Surrogate-model predictions

According to estimated r2SCAN+rVV10, I4/mmm In(101) on I-42d CdSnP2(101) (remark: this method failed a lab check: work of separation) has a work of interfacial separation of 1.04 J/m^2. According to estimated r2SCAN+rVV10, the interface between Ca (111) and MoSi$_2$ (101) (molybdenum disilicide type) (remark: this method has passed no lab check, and failed one on pairs that react) has a work of separation (WoS) of 2.35 J/m^2. At the estimated r2SCAN+rVV10 level, MnPd (101) [P4/mmm] deposited on Ag$_3$Sn (100) [Pmmn] shows a work of interfacial separation of 2.35 J/m^2. According to estimated r2SCAN+rVV10, W (100) [Im$\bar{3}$m] deposited on InSb (100) [F$\bar{4}$3m] (remark: this method failed a lab check: work of separation) has a work of interfacial separation of 3.33 J/m^2. According to estimated r2SCAN+rVV10, PtGe (001) [Pnma] deposited on Bi$_2$TeO$_6$ (010) [Cmce] (remark: this method failed a lab check: work of separation) has a work of interfacial separation of 1.47 J/m^2. According to estimated r2SCAN+rVV10, CrB (111) [Cmcm] deposited on Pr$_2$O$_2$Se (01$\bar{1}$1) [P$\bar{3}$m1] (remark: this method failed a lab check: work of separation) has a work of interfacial separation of 1.74 J/m^2. At the estimated r2SCAN+rVV10 level, F-43m YNiBi(110) on P-4m2 HgCdTe2(001) [zincblende (100)] shows a work of interfacial separation of 1.12 J/m^2. At the estimated r2SCAN+rVV10 level, P-3m1 SrMg2N2(0001) on P63/mmc BaAgSb(0001) shows a work of interfacial separation of 0.43 J/m^2.